Surrogate-model predictions for known or invented materials

| Formula | Space group | Theory | Bulk-to-shear modulus ratio |
|---|---|---|---|
| cubic LaRuSnW | F4̄3m | ML-r2SCAN meta-GGA | 3.30 |
| monoclinic LaSnF₇ | P2₁/c | ML-r2SCAN meta-GGA | 1.60 |
| tetragonal Zr₂Pd₂InBi | I4̄2d | ML-r2SCAN meta-GGA | 2.24 |
| rhombohedral KNF₆ | R3̄ | ML-r2SCAN meta-GGA | 2.29 |
| ZnIn15O24 | R-3 | ML-r2SCAN meta-GGA | 2.89 |
| orthorhombic Sr₆AuGa₅ | Cmmm | ML-r2SCAN meta-GGA | 1.64 |
| Mg2CuSi | Amm2 | ML-r2SCAN meta-GGA | 1.86 |
| LaScCo4B4 | P4/mmm | ML-r2SCAN meta-GGA | 1.52 |